Estimates, from a fitted model

CeScZn2 sample notes — ML-estimated Vickers hardness H_V should be 1.77 gigapascals.